ML-r2SCAN+rVV10 predicts that triclinic C₁₀Li₁₄Cl₂N₂O₂Pd (P1̄) has an estimated VBM–CBM gap of 1.78 eV. ML-DFT-r2SCAN predicts that cubic AgPdPtSn (F4̄3m) has an estimated VBM–CBM gap of 0.00 eV. ML-r2SCAN+U+rVV10 predicts that trigonal RaNiP₂O₇ (P3̄) has an estimated VBM–CBM gap of 4.37 eV. ML-DFT-r2SCAN gives tetragonal Zr₁₂Co₃Bi₄P₃ (P4/mmm) an estimated VBM–CBM gap of 0.00 eV.